ML estimates for materials that may not exist (not simulated directly).

ML-HSE06 on a learned potential's paths run on PtAl2O4 [Imma], Pt migration by the interstitial mechanism, charge: 2, path: the easiest finished: E_mig = 0.7 eV
ML-DD-RSH-CAM run on AuCaSF [P4/nmm], S monovacancy (V_S) (remark: further charges may be stable) finished: E(0/1−) - E_VBM = 2.3 eV